Estimates from a network trained on simulations for materials that may not exist (not calculations)

With ML-r2SCAN+rVV10 shifted to the HSE06 gap, we obtain for LaSb3Se6 (P2_1/m, monoclinic) an estimated onset energy in excess of the band gap E_g of 0.270 eV.
Calculations on HfTiRhIr (F-43m, cubic) with ML-r2SCAN yield a bulk modulus (K) of 200 GPa.
With ML-r2SCAN+rVV10, we obtain for La14Sn2SbPtSe10 (P2/m) an absorptive part ε_2 of the complex permittivity for 633 nm light of 6.0.
With ML-r2SCAN, we obtain for Sc4RhCu2Zn (R-3m) an unscreened Drude plasma energy of 4.46 eV.
With ML-optB86b-vdW, we obtain for NaLaTe (P4mm, tetragonal) a D_calc of 5.07 g/cm³.
Calculations on CdZn4Te4S (Imm2) (at 300 K) with ML-r2SCAN+rVV10 yield a 100 × τ_4ph⁻¹/τ_total⁻¹ for heat-carrying modes of 17.7.
With ML-r2SCAN, we obtain for Mg3Ti2Au4 (C2/m, monoclinic) a R(633 nm) of 57.2 %.
With ML-r2SCAN, we obtain for TlNb8O14 (Pmc2_1, orthorhombic) a cohesive energy of 6.66 eV per atom.
Calculations on NaSbBr4 (C2/c) with ML-r2SCAN yield a non-SOC r2SCAN band gap of 2.89 eV.
Calculations on Ag4ZnAu3 (R-3m, rhombohedral) with ML-r2SCAN yield a reflectance at the dip of 44.8 %.
With ML-r2SCAN, we obtain for LaPdGa2 (R-3m, rhombohedral) an E-modulus of 92 GPa.
With ML-r2SCAN, we obtain for Sc8Al16Cd4Ir3Pt (Cmmm, orthorhombic) (remark: probably metallic, and in good metals electrons carry most of the heat) an amorphous limit of the lattice thermal conductivity of 0.98 W/mK.